formula & symmetry & functional & result \\
\hline
MgIn4AgTe6Se6 & P1 & ML-r2SCAN+rVV10 & mean electron effective mass 3 electron masses \\
Rh(111) on SnO(001) & - & ML-r2SCAN+rVV10 with HSE06 band edges & electron barrier -0.1 eV \\